Surrogate-model predictions

Formula; Symmetry; System; Method; Result
β-Ga2O3; C2/m; first-neighbour pair formed by Hf on the Ga sublattice and a single B atom replacing Ga; ML-predicted HSE06; binding energy of the +1 complex 0.19 eV
4H-SiC; P63mc; complex of an antimony atom occupying a silicon site and a vacant carbon site; estimated HSE06; binding energy (positive if they attract) (Fermi level at the valence band's top) 0.04 eV
alpha-Al2O3; R-3c; cobalt interstitial beside lutetium on the aluminum site; surrogate HSE06; complex binding energy, Lu_Al(0) + Co_i(+1) → Lu_Al–Co_i(+1) 0.24 eV
diamond cubic Si; Fd-3m; Bi on Si's site next to Mg on Si's site; estimated HSE06; binding energy for all-neutral constituents 1.76 eV
zinc-blende CdTe; -; nearest-neighbour configuration of one F atom in place of a host Te atom and As on the Cd sublattice; ML-predicted HSE06; pair binding energy (As_Cd(+1) + F_Te(+1) → As_Cd–F_Te(+2)) 0.35 eV
tetragonal SrTiO3; I4/mcm; complex of Mg in place of one Ti atom and an extra, interstitial Fe atom; estimated HSE06; binding energy (positive if they attract) (Mg_Ti(0) + Fe_i(+3) → Mg_Ti–Fe_i(+3)) 0.41 eV
polar orthorhombic HfO2; -; Na_Hf-H_i pair; ML-predicted HSE06; defect-pair binding energy for Na_Hf(-3) + H_i(+1) → Na_Hf–H_i(-2) 1.16 eV
2H-WS2; P63/mmc; Be on W's site next to Sb on W's site; ML-predicted HSE06; pair binding energy (Be_W(0) + Sb_W(-1) → Be_W–Sb_W(-1)) 0.52 eV
zinc-blende InP; -; substitutional molybdenum on the indium sublattice paired with phosphorus in place of one indium atom; ML-HSE06; binding energy for E_F pinned at the valence band's top -1.05 eV
rock-salt MgO; -; hydrogen interstitial beside zirconium in place of one magnesium atom; estimated HSE06; binding energy with the Fermi level at mid-gap -0.82 eV
rhombohedral LaAlO3; -; beryllium atom occupying a lanthanum site paired with fluorine on the oxygen site; ML-estimated HSE06; binding energy (positive if they attract) (Be_La(+2) + F_O(+1) → Be_La–F_O(+3)) 0.19 eV
cubic Y2O3; -; complex of Ge replacing an Y atom and La on the Y site; ML-predicted HSE06; binding energy of the neutral pair 0.2 eV
wurtzite GaN; P63mc; nearest-neighbor pair of a Co_i interstitial and a Ga vacancy; ML-predicted HSE06; reaction energy gain for v_Ga(-3) + Co_i(+1) → v_Ga–Co_i(-2) 3.42 eV
bulk 2H-MoS2; -; complex of F in place of one S atom and Sn in place of one Mo atom; surrogate HSE06; binding energy with the Fermi level at the valence band's top 0.92 eV
α-quartz SiO2; -; C-on-O substitution and one N atom in an interstitial position on neighbouring sites; ML-estimated HSE06; Fermi-level-dependent binding energy at mid-gap 3.53 eV
monoclinic ZrO2; -; Mg_Zr-Zn_Zr complex; estimated HSE06; binding energy for all-neutral constituents 1.12 eV